Estimates from a network trained on simulations for real and hypothetical materials.

ML-r2SCAN run on Al2BaTeO6 in C2/c, #15, at 300 K finished: frequency below which heat is carried (50%) = 50.3 cm-1
ML-r2SCAN run on La3MnAlS7 in P63, at 300 K finished: frequency below which heat is carried (50%) = 35.3 cm-1
ML-r2SCAN+U run on CoSnF6 in R-3, #148, at 300 K finished: frequency below which heat is carried (50%) = 58.4 cm-1
ML-r2SCAN run on RuGeF6 in R-3, #148, at 300 K finished: frequency below which heat is carried (50%) = 64.2 cm-1
ML-r2SCAN run on rubidium scandium double tungstate (RbScW2O8) in C2/m, #12, at 300 K finished: frequency below which heat is carried (50%) = 58.3 cm-1
ML-r2SCAN run on Pd6Co4Li5S15 in P1, #1, at 300 K finished: frequency below which heat is carried (50%) = 43.0 cm-1
ML-r2SCAN run on Hf6Rb2S13 in C2/m, #12, at 300 K finished: frequency below which heat is carried (50%) = 33.5 cm-1
ML-r2SCAN run on TiZn6O8 in Fm-3m, #225, at 300 K finished: frequency below which heat is carried (50%) = 57.5 cm-1